Crystal & Symmetry & Case & Theory & Remark & Result \\
\hline
barium triselenide (BaSe$_{3}$) & P$\bar{4}$2$_{1}$m, No. 113 & vacancy on the Se sublattice (VSe) & ML-r2SCAN+rVV10 with HSE06 band edges & further charges may be stable & transition level above valence band (0/-1) 1.67 eV \\
InRhSm(10$\bar{1}$0) & P$\bar{6}$2m, No. 189 & - & ML-RPBE & - & adsorption energy of H by RPBE -0.43 eV \\
Al$_{25}$Ta$_{3}$(0001) & R$\bar{3}$m, No. 166 & - & ML-DFT-r2SCAN & - & adsorption energy of OH by r2SCAN -1.26 eV \\
Fe$_{8}$Al$_{21}$B$_{3}$Sb$_{32}$ & Pmc2$_{1}$, No. 26 & - & ML-DFT-r2SCAN & without LO-TO splitting & highest zone-center phonon frequency 485 cm⁻¹ \\
CaNiMn$_{4}$N$_{2}$ & P$\bar{6}$m2, No. 187 & - & ML-DFT-r2SCAN & - & estimated band gap 0.00 eV \\
β-Al0.75Ga1.25O3/β-Al2O3 on β-Al0.75In0.25GaO3(010) & - & - & an ML model of a dielectric-dependent hybrid+SOC & this method failed a lab check & electron barrier from the first layer into the second 1.27 eV \\
amorphous Cu75La25 oxide & - & - & ML-r2SCAN+rVV10 & a learned potential made the glass & formation energy -1.85 eV/atom \\
Ru$_{5}$AuSc$_{2}$B$_{2}$ & P4/mbm, No. 127 & - & ML-DFT-r2SCAN & - & plasma frequency 3.60 eV \\
Ti6Al9B5 & R-3m & B and Al on each other's sites, charge: 0 & ML-DFT-r2SCAN & - & energy to exchange two nearby atoms 2.37 eV \\
Y$_{6}$C$_{2}$AgS$_{3}$ & C2/m, No. 12 & - & ML-DFT-r2SCAN & - & shear modulus 55 GPa \\
cubic carbon (111) covered by indium(I) bromide (010) & - & - & ML-r2SCAN+rVV10 with HSE06 band edges & - & valence offset (film less substrate) 1.12 eV \\
Ti & P63/mmc & dilute Se solute & ML-DFT-r2SCAN & - & heat of solution from its element -1.10 eV \\